Rough figures, taken from calculations and perturbed at random

| crystal | space group | system | functional | remark | result |
|---|---|---|---|---|---|
| CuAu-I ordered InGaAs2 | - | Zn substituting for Ga complexed with Zn substituting for Ga (Zn_Ga–Zn_Ga), an ordered alloy | approximate hybrid DFT (HSE06) | - | binding energy of the complex (n-type limit, E_F = E_c, energy cost of separating the pair) -1 eV |
| α-quartz silicon(IV) oxide | - | Mg substituting for Si complexed with Al substituting for Si (Mg_Si–Al_Si) | approximate hybrid DFT (HSE06) | - | binding energy of the complex ((Al_Si–Mg_Si)^-2 from Al_Si^-1 + Mg_Si^-1, energy cost of separating the pair) -0.16 eV |
| wurtzite gallium mononitride | - | Ca substituting for Ga complexed with Be substituting for Ga (Ca_Ga–Be_Ga) | approximate hybrid DFT (HSE06) | - | binding energy of the complex (neutral pair from neutral constituents, energy cost of separating the pair) 0.8 eV |
| wurtzite AlN | P63mc | Ca on Al's site next to Y on Al's site | approximate hybrid DFT (HSE06) | - | binding energy of the complex ((Ca_Al–Y_Al)^0 from Ca_Al^0 + Y_Al^0, energy cost of separating the pair) 0.16 eV |
| c-elemental silicon | - | interstitial C atom complexed with As on a lattice site (C_i–As_Si) | approximate hybrid DFT (HSE06) | - | binding energy of the complex ((As_Si–C_i)^0 from As_Si^+1 + C_i^-1, energy cost of separating the pair) 0.71 eV |
| monoclinic zirconium oxide | No. 14 | interstitial H atom complexed with an interstitial H atom (H_i–H_i) | approximate hybrid DFT (HSE06) | - | binding energy of the complex ((H_i–H_i)^-2 from H_i^-1 + H_i^-1, energy cost of separating the pair) -0.37 eV |
| ferroelectric orthorhombic hafnium dioxide | - | N substituting for O complexed with Al substituting for Hf (N_O–Al_Hf) | approximate hybrid DFT (HSE06) | - | binding energy of the complex (neutral pair from neutral constituents, energy cost of separating the pair) 1.82 eV |
| 2H-tungsten(IV) selenide | - | vacancy on the W sublattice complexed with Cl substituting for Se (V_W–Cl_Se) | approximate hybrid DFT (HSE06) | - | binding energy of the complex ((Cl_Se–V_W)^0 from Cl_Se^+1 + V_W^-1, energy cost of separating the pair) 1.64 eV |
| α-Al2O3 | R-3c | Ga on Al's site next to a vacancy of O | approximate hybrid DFT (HSE06) | - | binding energy of the complex ((Ga_Al–V_O)^0 from Ga_Al^0 + V_O^0, energy cost of separating the pair) 1.25 eV |
| 4H-carborundum | - | interstitial H atom complexed with vanadium substituting for Si | approximate hybrid DFT (HSE06) | - | binding energy of the complex ((vanadium_Si–H_i)^+2 from vanadium_Si^+1 + H_i^+1, energy cost of separating the pair) 0.65 eV |
| monoclinic InGaZnO4 (indium gallium zinc oxide) | No. 10 | W substituting for In complexed with Li substituting for Zn (W_In–Li_Zn), an ordered alloy | approximate hybrid DFT (HSE06) | - | binding energy of the complex (neutral pair from neutral constituents, energy cost of separating the pair) 3 eV |
| wurtzite zinc monoxide | - | Si substituting for Zn complexed with F substituting for O (Si_Zn–F_O) | approximate hybrid DFT (HSE06) | - | binding energy of the complex (neutral pair from neutral constituents, energy cost of separating the pair) -0.99 eV |
| alpha-SnO | P4/nmm | Na on Sn's site next to a vacancy of Sn | approximate hybrid DFT (HSE06) | - | binding energy of the complex (E_F = E_v + E_g/2, energy cost of separating the pair) -0.18 eV |
| zinc blende gallium monophosphide | - | interstitial H atom complexed with a vacancy on the P sublattice (H_i–V_P) | approximate hybrid DFT (HSE06) | v_P–H_i can rearrange into a lower defect; v_P can rearrange into a lower defect | binding energy of the complex ((V_P–H_i)^0 from V_P^-1 + H_i^+1, energy cost of separating the pair) 1.84 eV |
| HfZrO4 | Pc | Sc on Hf's site next to Si on Hf's site, an ordered alloy | approximate hybrid DFT (HSE06) | the host may rearrange around Sc_Hf–Si_Hf(+1) | binding energy of the complex ((Sc_Hf–Si_Hf)^+1 from Sc_Hf^0 + Si_Hf^+1, energy cost of separating the pair) 0.15 eV |
| molybdenite (molybdenum(IV) sulfide) | No. 194 | Ti substituting for Mo complexed with F substituting for S (Ti_Mo–F_S) | approximate hybrid DFT (HSE06) | - | binding energy of the complex ((F_S–Ti_Mo)^-1 from F_S^0 + Ti_Mo^-1, energy cost of separating the pair) 1.92 eV |